# Output of a DFT surrogate (not first-principles results)

We ran ML-HSE06 on LaTlAs2 [Pnma] and found that its estimated Eg is 0.0 eV.
We ran ML-HSE06 on SrCaIr2O6 [Pnma] and found that its estimated Eg is 0.1 eV.
When C9H4N3OSeTl [P2_1/c] is calculated with ML-HSE06, the estimated Eg is 2.5 eV.
When Ce2SiSb6Se2O26 [R-3m] is calculated with ML-HSE06, the estimated Eg is 2.2 eV.
When Li4BaN2 [I4_1/amd] is calculated with ML-HSE06, the estimated Eg is 1.4 eV.
When Cd16Nb31SbO96 [P1] is calculated with ML-HSE06, the estimated Eg is 4.4 eV.
We ran ML-HSE06 on Be8BCl3F16 [Pmm2] and found that its estimated Eg is 6.2 eV.
We ran ML-HSE06 on Si16AsI10NF4 [P-1] and found that its estimated Eg is 1.4 eV.
When BaSrTiF6 [Cmmm] is calculated with ML-HSE06, the estimated Eg is 2.7 eV.
We ran ML-HSE06 on K2GeTeO6 [R3] and found that its estimated Eg is 4.9 eV.
We ran ML-HSE06 on HfMg4ZrTi2N8 [Pbcm] and found that its estimated Eg is 1.6 eV.
When Ni8Al2Sb [C2/m] is calculated with ML-HSE06, the estimated Eg is 0.0 eV.
We ran ML-G0W0 with spin-orbit coupling on RaAg2SiSe3Te [Cm] and found that its estimated Eg is 1.5 eV.
When Na2Be3Al2SiS10 [R3] is calculated with ML-HSE06, the estimated Eg is 3.6 eV.
We ran an ML model of an optimally tuned hybrid on TmCuW2Se8 [P2/c] (remark: 4f levels left out) and found that its estimated Eg is 1.3 eV.
We ran ML-G0W0 with spin-orbit coupling on CaSm2TiO6 [R-3] (remark: 4f levels left out) and found that its estimated Eg is 5.7 eV.